tetragonal ScZrRuAl [P4mm]
functional: ML-DFT-HSE06
estimated band gap: 0.0 eV

orthorhombic SrBeH2F2 [Pnma]
functional: ML-DFT-HSE06
estimated band gap: 5.9 eV

Ba3AlSb3 [Pnma]
functional: ML-G0W0 with spin-orbit coupling
estimated band gap: 1.0 eV

trigonal FeZrTaS6 [P312]
functional: ML-DFT-HSE06
estimated band gap: 0.7 eV